PdPtGaZn (Pmmm)
functional: ML-DFT (r2SCAN)
formation enthalpy with spin-orbit coupling: -0.57 eV atom⁻¹

orthorhombic BaPuO3 (Pnma)
functional: ML-DFT (r2SCAN)
formation enthalpy with spin-orbit coupling: -3.37 eV atom⁻¹

hexagonal AlCrCo4Tc6 (P63mc)
functional: ML-DFT (r2SCAN)
formation enthalpy with spin-orbit coupling: 0.01 eV atom⁻¹

monoclinic Ba2LaMoO6 (C2/m)
functional: ML-r²SCAN+U
formation enthalpy with spin-orbit coupling: -3.00 eV atom⁻¹

monoclinic YbBi2Pb2F6 (C2/c)
functional: ML-r²SCAN+rVV10
formation enthalpy with spin-orbit coupling: -2.31 eV atom⁻¹

La3Mg4Sc4Al2Pt3 (P1)
functional: ML-DFT (r2SCAN)
formation enthalpy with spin-orbit coupling: -0.65 eV atom⁻¹

triclinic BaBiO(VO4) (P-1)
functional: ML-DFT (r2SCAN)
formation enthalpy with spin-orbit coupling: -2.46 eV atom⁻¹

monoclinic Ni5Pt7 (Pm)
functional: ML-DFT (r2SCAN)
formation enthalpy with spin-orbit coupling: -0.09 eV atom⁻¹